amorphous SiO2/HfO2 with an oxide layer of 75% Sc and 25% Ra
functional: ML-r2SCAN
remark: a learned potential made the glass; this method failed a lab check; the HfO2 is largely crystalline
ΔV_T: -0.479 V